Estimates, from a fitted model

# ML-estimated shear modulus [GPa]; ML-estimated mean atomic volume [Å^3]; ML-estimated melting point T_m [kelvin]
Pt6AlSiC4 = 54 12.8 1405
Nb4GaC3 = 140 12.7 2507
Ti0.942Fe1.902Mo0.1482W0.0078 = 80 12.9 1645
InMnCuS3 (space group F-43m, cubic) = 22 21 1299
Ba2SrP2O8 = 41 14.2 1814
Ni0.472Mn0.041Fe2.462O4 = 67 10.3 1685
Sm2SrFe2O7 = 74 12.6 1968
Ta0.03Zr0.97Ge0.967 = 76 18.6 2191